Formula & Theory & Remark & n-type Schottky barrier [eV] \\
\hline
cubic CoGa(110) contact to tetragonal CaHBr(001) & ML-r²SCAN+rVV10 with HSE06 band edges & this method failed a lab check & 1.94 \\
hexagonal ThIr$_{5}$(0001) contact to hexagonal CdS(0001)A, lattice match 3 & ML-r²SCAN+rVV10 with HSE06 band edges & this method failed a lab check & 0.34 \\
hexagonal C(0001) contact to orthorhombic Te$_{2}$SO$_{7}$(110) & ML-r²SCAN+rVV10 with HSE06 band edges & this method failed a lab check & 1.12 \\
Fm-3m NbN(100) on P43212 SiO2(001) & ML-r²SCAN+rVV10 with HSE06 band edges & this method failed a lab check & 3.19 \\
tetragonal ZrS(001) contact to cubic CaO(100) & ML-r²SCAN+rVV10 with HSE06 band edges & this method failed a lab check & 2.90 \\
cubic V$_{3}$Sn(100) contact to orthorhombic AlInN$_{2}$(100) [wurtzite (11-20)] & ML-r²SCAN+rVV10 with HSE06 band edges & this method failed a lab check & 0.37 \\
cubic TbAs(100) contact to orthorhombic Cs$_{2}$S$_{3}$(010), lattice match 4 & ML-r²SCAN+rVV10 with HSE06 band edges & this method failed a lab check; 4f levels left out & 0.91 \\
Pm-3m TbZn(110) on P63mc InN(10-10) & ML-r²SCAN+rVV10 with HSE06 band edges & this method failed a lab check; 4f levels left out & -0.80 \\